| Compound | Symmetry | Theory | Absorption of a small sphere in water (700 to 1350 nm) [μm²/μm³] |
|---|---|---|---|
| WNi6Pd | P4/mmm | ML-r2SCAN | 2.46 |
| Nb3Ru4Ga | R-3m | ML-r2SCAN | 3.16 |
| Zn2Ga3 | C2/m | ML-r2SCAN | 0.95 |
| O6 Rh3 Y1 | #65 | ML-r2SCAN | 7.52 |
| In1 Ir2 Sc3 | #123 | ML-r2SCAN | 4.81 |
| Sn1 Ta4 | #87 | ML-r2SCAN | 4.41 |
| Ca5 Mg1 Zn6 | #71 | ML-r2SCAN | 4.88 |
| Ag6 Ca1 Ge2 | #123 | ML-r2SCAN | 5.51 |